Estimated by a model fitted to DFT

compound  system  functional  remark  transition level above valence band (+2/+1) [eV]
m-HfO2  vacant Hf site next to Na in an interstitial position  estimated hybrid DFT (HSE06)  shallow levels aren't counted  0.31